Ra4Sr2Mn2OsO12 in R-3m | ML-r2SCAN+U | K0: 101 GPa
Sc8P3NS4 in R-3m | ML-DFT-r2SCAN | K0: 110 GPa